Predictions of a model fitted to DFT for possibly hypothetical materials

We ran ML-r²SCAN+rVV10 on glassy Mg0.82La0.18O0.64N0.3 (remark: a learned potential made the glass) and found that its dens. is 3.81 g/cm3.

We ran ML-r²SCAN+rVV10 on glassy P0.58Al0.42O0.31N1.18 (remark: a learned potential made the glass) and found that its dens. is 3.10 g/cm3.